Values estimated by a neural network (not simulated directly)

According to ML-r²SCAN, LaAu₂Ga₂ [#129] has a calculated density of 10.8 g cm⁻³. At the ML-r²SCAN level, Ti₂₁Ga₂Ge₇C₆ [#71] shows a mean atomic volume of 14.3 Å³/atom. According to ML-r2SCAN+rVV10, La₆Pa₂AlS₃ [#12] has an imaginary part of the interband dielectric function at 0.75 eV of 48.8. According to ML-r²SCAN, Sr₃Ca₄Co₉Ge₁₂ [#143] has an elastic stiffness constant C44 of 45.9 GPa.